Calculated results with some random noise added

Ge on Y's site next to Ge on Y's site in cubic Y2O3 [Ia-3] was studied in approximate HSE06 (remark: some electrons of Ge_Y–Ge_Y(-4) may be the host's own; the host may rearrange around Ge_Y–Ge_Y(-4); some electrons of Ge_Y(-3) may be the host's own), where its E_b (positive means attraction) for E_F at the CBM equals -0.66 eV.
A complex of a vacancy on the N sublattice and Be incorporated on the B sublattice in hexagonal boron nitride was studied in approximate HSE06, where its (2+/0) transition level above the valence band equals 0.04 eV.
A complex of Si incorporated on the Zr sublattice and N incorporated on the O sublattice in monoclinic zirconia was studied in approximate HSE06, where its E_b (positive means attraction) for E_F at midgap equals 0.47 eV.
A complex of an interstitial Na atom and Pt at a substitutional site in silicon was studied in approximate HSE06, where its E_b (positive means attraction) for Pt_Si[+] + Na_i[+] → (Pt_Si-Na_i)[2+] equals -0.07 eV.
Within approximate HSE06, a complex of a vacancy on the Al sublattice and Hf incorporated on the Al sublattice in θ-alumina [C2/m] is found to have an E_b (positive means attraction) for neutral defects of 5.37 eV.
Within approximate HSE06, a complex of S incorporated on the C sublattice and As incorporated on the Si sublattice in 4H-silicon carbide [P6_3mc] is found to have an E_b (positive means attraction) for E_F at the CBM of 1.23 eV.
A complex of an interstitial H atom and W incorporated on the Mo sublattice in 2H-molybdenum disulfide [P6_3/mmc] was studied in approximate HSE06, where its E_b (positive means attraction) for W_Mo[0] + H_i[0] → (W_Mo-H_i)[0] equals 0.42 eV.
A complex of C incorporated on the Si sublattice and C incorporated on the Si sublattice in zinc-blende Si0.5Ge0.5 [F-43m] (alloy in an ordered configuration) was studied in approximate HSE06 (remark: C_Si–C_Si can rearrange into a lower defect; C_Si(0) can rearrange into a lower defect), where its E_b (positive means attraction) for C_Si[0] + C_Si[0] → (C_Si-C_Si)[0] equals -0.01 eV.
Within approximate HSE06, a complex of an interstitial Li atom and Mg incorporated on the Hf sublattice in monoclinic hafnium oxide is found to have an E_b (positive means attraction) for Mg_Hf[2-] + Li_i[+] → (Mg_Hf-Li_i)[-] of 1.14 eV.
A complex of a vacancy on the Ga sublattice and a vacancy on the As sublattice in CuAu-type In0.5Ga0.5As (alloy in an ordered configuration) was studied in approximate HSE06 (remark: at or just beyond a band edge in HSE06), where its (+/0) donor level below the conduction band equals 0.7 eV.
Migration of the Cl interstitial in rutile tin dioxide [P4_2/mnm] (q=+1) was studied in approximate r2SCAN, where its barrier to migration in the [0 0 1] direction equals 1.13 eV.
Within approximate HSE06, a complex of Ga incorporated on the In sublattice and Al incorporated on the In sublattice in bixbyite indium oxide [Ia-3] is found to have an E_b (positive means attraction) for Al_In[0] + Ga_In[0] → (Al_In-Ga_In)[0] of -0.33 eV.
B on C's site next to interstitial H in C [Fd-3m] was studied in approximate HSE06, where its (0/-) acceptor level above the valence band equals 4.35 eV.
A complex of the O self-interstitial and the O self-interstitial in quartz (silica) [P3_221] was studied in approximate HSE06 (remark: O_i–O_i(-3) is lower with its parts further apart; O_i–O_i(-3) may not be converged), where its E_b (positive means attraction) for O_i[2-] + O_i[-] → (O_i-O_i)[3-] equals -1.9 eV.
A complex of P incorporated on the Te sublattice and Ag incorporated on the Cd sublattice in cadmium telluride was studied in approximate HSE06 (remark: the host may rearrange around Ag_Cd–P_Te(0)), where its E_b (positive means attraction) for neutral defects equals 0.89 eV.
Within approximate HSE06, a complex of Li incorporated on the Ga sublattice and C incorporated on the N sublattice in gallium nitride (remark: C_N–Li_Ga can rearrange into a lower defect) is found to have an E_b (positive means attraction) for C_N[-] + Li_Ga[-] → (C_N-Li_Ga)[2-] of 0.22 eV.
Migration of the Mg interstitial in β-gallium oxide [C2/m] (q=+2) was studied in approximate r2SCAN, where its barrier to migration in the [0 1 0] direction equals 0.37 eV.
Migration of the Sn interstitial in zinc oxide (q=+2) was studied in approximate r2SCAN, where its migration energy for two-dimensional diffusion in the (0 0 1) plane equals 1.66 eV.
A complex of an interstitial F atom and As at a substitutional site in germanium was studied in approximate HSE06, where its E_b (positive means attraction) for As_Ge[+] + F_i[-] → (As_Ge-F_i)[0] equals 0.3 eV.
Within approximate HSE06, a complex of a vacancy on the P sublattice and Te incorporated on the P sublattice in gallium phosphide (remark: Te_P–v_P can rearrange into a lower defect; v_P can rearrange into a lower defect) is found to have an E_b (positive means attraction) for Te_P[+] + V_P[+] → (Te_P-V_P)[2+] of -0.06 eV.
Al on Ga's site next to Sn on In's site in InGaZnO4 [P2/m] (an ordered alloy) was studied in approximate HSE06, where its E_b (positive means attraction) for E_F at the VBM equals 0.14 eV.
A complex of Mg incorporated on the Al sublattice and B incorporated on the Al sublattice in aluminum nitride was studied in approximate HSE06, where its (0/-) acceptor level above the valence band equals 1.01 eV.
Within approximate r2SCAN, migration of the Sn interstitial in rutile titanium dioxide [P4_2/mnm] (q=+4) is found to have a barrier to migration in the [1 0 0] direction of 1.51 eV.
Within approximate HSE06, a complex of Y incorporated on the Zr sublattice and C incorporated on the O sublattice in monoclinic ordered Hf0.5Zr0.5O2 [Pc] (alloy in an ordered configuration) is found to have a (2+/+) double donor level below the conduction band of 2.58 eV.
Within approximate HSE06, a complex of F incorporated on the O sublattice and F incorporated on the O sublattice in wurtzite beryllium oxide is found to have an E_b (positive means attraction) for F_O[+] + F_O[+] → (F_O-F_O)[2+] of -0.51 eV.
Within approximate HSE06, a complex of antisite Si on the N sublattice and Hf incorporated on the Si sublattice in beta-silicon nitride is found to have a (-/2-) double acceptor level above the valence band of 4.76 eV.
Within approximate r2SCAN, vacancy-mediated In diffusion on the Ti sublattice in C54 titanium disilicide [Fddd] is found to have a barrier to migration in the [1 0 1] direction of 3.89 eV.
Within approximate HSE06, a complex of an interstitial H atom and Y incorporated on the Zr sublattice in zircon-type ZrSiO4 is found to have an E_b (positive means attraction) for Y_Zr[-] + H_i[-] → (Y_Zr-H_i)[2-] of 0.22 eV.
Within approximate r2SCAN, migration of the Mg interstitial in gallium arsenide (q=+2) is found to have a barrier to long-range migration in three dimensions of 1.31 eV.
Within approximate r2SCAN, migration of the N interstitial in rhombohedral lithium tantalate [R3c] (q=+3) is found to have a migration energy for two-dimensional diffusion in the (0 0 1) plane of 1.15 eV.